Q: What does ML-DFT (r2SCAN) give for LaSc<sub>8</sub>Zn<sub>2</sub>In<sub>8</sub>Pt<sub>4</sub> (R-3m)?
A: The daylight through a 10 nm film is 23.8 %.

Task: estimate the ML-DFT (r2SCAN) result for Sc<sub>3</sub>Zn<sub>10</sub>Ga<sub>3</sub>Cu<sub>3</sub>Pd (I4/mmm).
Answer: daylight through a 10 nm film 22.6 %

Q: What does ML-DFT (r2SCAN) give for HfGaCo<sub>10</sub>CuIr<sub>3</sub> (Pm)?
A: The daylight through a 10 nm film is 17.7 %.

Q: What does ML-DFT (r2SCAN) give for Al<sub>3</sub>VGa<sub>14</sub>Co<sub>3</sub> (Pm)?
A: The daylight through a 10 nm film is 12.4 %.